Surrogate-model predictions

- monoclinic HfO2, Nb_Hf-Ti_Hf complex: ML-estimated HSE06 binding energy (Fermi level at the conduction band's bottom) -0.35 eV